Estimates, from a fitted model

compound | ML-estimated highest phonon frequency [wavenumbers]
RbHf2Ta2C6Au is 832
Ta2Y4Sr4O15 is 773
V0.82Mo0.18O2 (P42/mnm) is 810
Zr1.0104Hf0.0097Si0.2427Ge0.7282P0.0073O4 is 886
SnZrS is 295
Bi2Hg2Ga4Se11 is 274
Ge0.9Si0.1O2 is 1023
BSe is 1045
NiLa2BaO5 (Immm) is 726
V3Al2Nb2Dy3O20 is 939
Cs3Mn9V2 (P63/mmc) is 317
CaRb2SO5 is 1146
BaMg(GeO3)2 is 893
Mo2S is 404
NaCsF3 is 392
Cr2Er2KHO7 is 1247